Output of a DFT surrogate for known or invented materials:

With ML-DFT (PBEsol), we obtain for the (11-20) surface plane of GaTi4GeN2 [No. 187] a surface energy of 2.1 J/m2.
Calculations on the (10-11) surface plane of WRh2Pt10 [No. 166] with ML-r2SCAN meta-GGA yield a surface energy of 2.1 J/m2.